Surrogate-model predictions

We ran estimated r²SCAN+rVV10 on the cubic V3Sb(110)/hexagonal WC(10-10) interface and found that its W_sep is 5.6 J m-2.

When the cubic InAs(100)/cubic InP(110) interface is calculated with estimated r²SCAN+rVV10, the W_sep is 1.4 J m-2.

We ran estimated r²SCAN+rVV10 on the hexagonal Hf5Si3(10-10)/cubic Nb3Sn(100) interface and found that its W_sep is 3.9 J m-2.

When the tetragonal Ti5Se4(100)/α-Li3N(10-10) interface is calculated with estimated r²SCAN+rVV10 (remark: this method failed a lab check: work of separation), the W_sep is 1 J m-2.

We ran estimated r²SCAN+rVV10 on the α-Tl(0001)/FeB-type TiB(101) interface and found that its W_sep is 2.2 J m-2.

We ran estimated r²SCAN+rVV10 on the cubic RuAl(100)/cubic LaP(100) interface (remark: this method failed a lab check: work of separation) and found that its W_sep is 4.4 J m-2.

When the cubic HfC(100)/inverse perovskite Ti3AlN(100) interface is calculated with estimated r²SCAN+rVV10, the W_sep is 2.4 J m-2.

When the tetragonal Mo2N(001)/tetragonal K2UO4(001) interface is calculated with estimated r²SCAN+rVV10 (remark: this method failed a lab check: work of separation), the W_sep is 1 J m-2.

We ran estimated r²SCAN+rVV10 on the tetragonal CuAu(001)/cubic CsAu(110) interface (remark: this method failed a lab check: work of separation) and found that its W_sep is 1.4 J m-2.

When the orthorhombic Ta5B6(010)/monoclinic LaNbO4(110) interface is calculated with estimated r²SCAN+rVV10 (remark: this method failed a lab check: work of separation), the W_sep is 1.3 J m-2.

When the cubic FeRh(100)/C49 ZrSi2(021) interface is calculated with estimated r²SCAN+rVV10, the W_sep is 3.7 J m-2.

We ran estimated r²SCAN+rVV10 on Cmcm AgCuS(010) on C2/c NdB3O6(10-1) and found that its W_sep is 0.4 J m-2.

We ran estimated r²SCAN+rVV10 on Mg(0001) in contact with LaPO4(001) (remark: this method failed a lab check: a work of adhesion's change between two substrates) and found that its W_sep is 0.7 J m-2.

We ran estimated r²SCAN+rVV10 on the hexagonal Dy(0001)/hexagonal Nb5N6(0001) interface and found that its W_sep is 3.2 J m-2.

When the Mn5Si3-type Y5Si3(0001)/hexagonal Sr(10-10) interface is calculated with estimated r²SCAN+rVV10, the W_sep is 1.4 J m-2.

When the hexagonal BeO(11-20)/orthorhombic LiC(101) interface is calculated with estimated r²SCAN+rVV10, the W_sep is 0.4 J m-2.

When the body-centered cubic Mo(110)/body-centered cubic Li(110) interface is calculated with estimated r²SCAN+rVV10, the W_sep is 2.2 J m-2.

We ran estimated r²SCAN+rVV10 on Pnma PtGe(101) on Cmcm ZrSi2(021) and found that its W_sep is 2.7 J m-2.

When Co(0001) in contact with Ni2Si(210) is calculated with estimated r²SCAN+rVV10 (remark: this method has passed no lab check, and failed one on pairs that react), the W_sep is 4.4 J m-2.

We ran estimated r²SCAN+rVV10 on the hexagonal close-packed Os(10-11)/antifluorite K2Te(111) interface (remark: this method failed a lab check: work of separation) and found that its W_sep is 1 J m-2.

When the rhombohedral KSmS2(10-14)/tetragonal SnO2(101) interface is calculated with estimated r²SCAN+rVV10, the W_sep is 1 J m-2.

When the tetragonal V8N(110)/rhombohedral Sr2NBr(10-14) interface is calculated with estimated r²SCAN+rVV10 (remark: this method failed a lab check: work of separation), the W_sep is 1.7 J m-2.

We ran estimated r²SCAN+rVV10 on the tetragonal MoSi2(101)/cubic CoSi2(111) interface and found that its W_sep is 2.8 J m-2.

When P4/mmm TiAl(001) on P6/mmm YCu5(11-21) is calculated with estimated r²SCAN+rVV10, the W_sep is 3.5 J m-2.

When the hexagonal MoC(10-11)/anti-ThCr2Si2-type Gd2BiO2(001) interface is calculated with estimated r²SCAN+rVV10, the W_sep is 3 J m-2.

When P-3m1 PdTe2(0001) on P63/mmc Ta2GaC(0001) is calculated with estimated r²SCAN+rVV10, the W_sep is 2.7 J m-2.

When the hexagonal PdTe(0001)/cubic Ir(110) interface is calculated with estimated r²SCAN+rVV10, the W_sep is 3.5 J m-2.

When Fm-3m Pd(110) on F-43m AlP(110) is calculated with estimated r²SCAN+rVV10 (remark: this method failed a lab check: work of separation), the W_sep is 3.4 J m-2.

When the cubic Ca(111)/PuBr3-type DyCl3(001) interface is calculated with estimated r²SCAN+rVV10 (remark: this method failed a lab check: work of separation), the W_sep is 1.4 J m-2.

We ran estimated r²SCAN+rVV10 on the cubic PtAl(100)/tetragonal CoPt(100) interface and found that its W_sep is 3.1 J m-2.

We ran estimated r²SCAN+rVV10 on the cubic LaS(100)/cubic ZnSe(110) interface (remark: this method failed a lab check: work of separation) and found that its W_sep is 0.9 J m-2.

We ran estimated r²SCAN+rVV10 on the cubic PtSn2(111)/tetragonal MoB(001) interface and found that its W_sep is 1.7 J m-2.